Machine-learning estimates, not calculations

SmRh(110)/YSF(0001) stack | ML-estimated r²SCAN+rVV10 (remark: this method failed a lab check: work of separation) | work of separation (WoS) 1.21 J/m2